Surrogate-model predictions for real and hypothetical materials (not simulated directly).

Calculations on the rhombohedral RbLuSe2(11-20)/monoclinic Ga2O3(100) interface with ML-r²SCAN+rVV10 (remark: this method failed a lab check) yield an interfacial work of separation of 0.58 J/m².

Calculations on the orthorhombic WTe2(001)/cubic MgSc2S4(100) interface with ML-r²SCAN+rVV10 (remark: this method failed a lab check) yield an interfacial work of separation of 0.24 J/m².

With ML-r²SCAN+rVV10, we obtain for the TaN(10-11) [P-62m]/SiAsSe(001) [Pnna] interface (remark: this method failed a lab check) an interfacial work of separation of 1.02 J/m².

With ML-r²SCAN+rVV10, we obtain for the HgMgTe2(001) [P-4m2] [zincblende (100)]/tetragonal K2HgO2(001) interface (remark: this method failed a lab check) an interfacial work of separation of 0.28 J/m².

Calculations on Pm-3m NbRh3(111) on Fm-3m Cu(111), fit 3 with ML-r²SCAN+rVV10 (remark: this method failed a lab check) yield an interfacial work of separation of 4.08 J/m².

Calculations on the orthorhombic Pd7Se4(010)/orthorhombic AgCu2PS4(010) interface with ML-r²SCAN+rVV10 (remark: this method failed a lab check) yield an interfacial work of separation of 1.01 J/m².

With ML-r²SCAN+rVV10, we obtain for the cubic PtAl(110)/rhombohedral Ba3As2O8(01-12) interface (remark: this method failed a lab check) an interfacial work of separation of 1.18 J/m².

Calculations on the tetragonal InGaP2(112) [zincblende (110)]/hexagonal AgAlO2(10-10) interface with ML-r²SCAN+rVV10 (remark: this method failed a lab check) yield an interfacial work of separation of 0.78 J/m².

With ML-r²SCAN+rVV10, we obtain for the cubic BaMoO3(110)/orthorhombic AlGaN2(010) [wurtzite (10-10)] interface (remark: this method failed a lab check) an interfacial work of separation of 1.56 J/m².

With ML-r²SCAN+rVV10, we obtain for the monoclinic Pd7Se2(10-1)/monoclinic SrBi2O4(100) interface (remark: this method failed a lab check) an interfacial work of separation of 0.80 J/m².

Calculations on the hexagonal CdBr2(0001) [4H polytype]/cubic InSb(111)A interface with ML-r²SCAN+rVV10 (remark: this method failed a lab check) yield an interfacial work of separation of 0.21 J/m².

Calculations on I4/mmm Ba2ZrO4(001) on P-4m2 InGaAs2(001) [zincblende (100)] with ML-r²SCAN+rVV10 (remark: this method failed a lab check) yield an interfacial work of separation of 1.06 J/m².

With ML-r²SCAN+rVV10, we obtain for the tetragonal AgInS2(103)/rhombohedral SnSb2Te4(0001) interface (remark: this method failed a lab check) an interfacial work of separation of 0.35 J/m².

With ML-r²SCAN+rVV10, we obtain for the orthorhombic YSi(010)/tetragonal BaTiO3(110) interface (remark: this method failed a lab check) an interfacial work of separation of 1.66 J/m².

With ML-r²SCAN+rVV10, we obtain for the monoclinic TiO(001)/Zn2Ce(111) [Fm-3m] interface (remark: this method failed a lab check) an interfacial work of separation of 2.05 J/m².

With ML-r²SCAN+rVV10, we obtain for the rhombohedral YOF(01-12)/tetragonal NbO2(100) interface (remark: this method failed a lab check) an interfacial work of separation of 1.02 J/m².

Calculations on the hexagonal Mg(10-10)/orthorhombic PdSi(011) interface with ML-r²SCAN+rVV10 (remark: this method failed a lab check) yield an interfacial work of separation of 2.04 J/m².

Calculations on P63/mcm Zr5Ge3(10-10) on P213 FeSi(110) with ML-r²SCAN+rVV10 (remark: this method failed a lab check) yield an interfacial work of separation of 4.17 J/m².

With ML-r²SCAN+rVV10, we obtain for Fd-3m Ge(110) on Fd-3m Ca2Nb2O7(110) (remark: this method failed a lab check) an interfacial work of separation of 0.72 J/m².

With ML-r²SCAN+rVV10, we obtain for the tetragonal GeO2(110)/orthorhombic SiB3(100) interface, lattice match 2 (remark: this method failed a lab check) an interfacial work of separation of 2.43 J/m².

Calculations on the tetragonal WO3(001)/cubic InSb(100) interface with ML-r²SCAN+rVV10 (remark: this method failed a lab check) yield an interfacial work of separation of 0.63 J/m².

Calculations on the orthorhombic CaTiO3(010)/cubic GaSb(110) interface, lattice match 2 with ML-r²SCAN+rVV10 (remark: this method failed a lab check) yield an interfacial work of separation of 0.50 J/m².

With ML-r²SCAN+rVV10, we obtain for the cubic ThP(100)/tetragonal FePd(001) interface (remark: this method failed a lab check) an interfacial work of separation of 2.75 J/m².

Calculations on the rhombohedral TeO3(10-11)/cubic InSb(111)B interface, lattice match 2 with ML-r²SCAN+rVV10 (remark: this method failed a lab check) yield an interfacial work of separation of 2.58 J/m².

Calculations on the monoclinic NbSb2(10-1)/cubic V3Ge(111) interface with ML-r²SCAN+rVV10 (remark: this method failed a lab check) yield an interfacial work of separation of 2.73 J/m².

With ML-r²SCAN+rVV10, we obtain for the hexagonal WS2(0001)/hexagonal WN(0001) interface (remark: this method failed a lab check) an interfacial work of separation of 1.70 J/m².

Calculations on I4/mcm Hf2Si(001) on Fm-3m HfN(100) with ML-r²SCAN+rVV10 (remark: this method failed a lab check) yield an interfacial work of separation of 3.34 J/m².

With ML-r²SCAN+rVV10, we obtain for the tetragonal TiAl3(101)/cubic Cu3Au(110) interface (remark: this method failed a lab check) an interfacial work of separation of 3.62 J/m².

With ML-r²SCAN+rVV10, we obtain for Ia-3 Mg3P2(100) on P-3m1 Ta2C(0001) (remark: this method failed a lab check) an interfacial work of separation of 2.76 J/m².

With ML-r²SCAN+rVV10, we obtain for the hexagonal NbB2(10-11)/orthorhombic Ag5SbS4(110) interface (remark: this method failed a lab check) an interfacial work of separation of 1.35 J/m².

Calculations on the cubic Al(100)/tetragonal MnAl(001) interface with ML-r²SCAN+rVV10 (remark: this method failed a lab check) yield an interfacial work of separation of 3.59 J/m².

With ML-r²SCAN+rVV10, we obtain for Pm-3m BaSnO3(100) on F-43m GaP(100) (remark: this method failed a lab check) an interfacial work of separation of 1.66 J/m².